U2BrF4 (space group R-3m) / ML-r2SCAN+U / resistivity times mean free path 122 ×10⁻¹⁶ Ω m²